interface of YInO₃ with BiScO₃, coherently strained to (001)-oriented LSAT / an ML model of a dielectric-dependent hybrid+SOC (remark: this method failed a lab check) / conduction-band edge of the second layer above that of the first layer -0.74 eV
interface of β-Al₁.₂₅In₀.₅Ga₀.₂₅O₃ with β-Al₀.₂₅In₀.₂₅Ga₁.₅O₃, coherently strained to (001)-oriented β-Al₀.₅Ga₁.₅O₃ / an ML model of a dielectric-dependent hybrid+SOC (remark: this method failed a lab check) / conduction-band edge of the second layer above that of the first layer -0.40 eV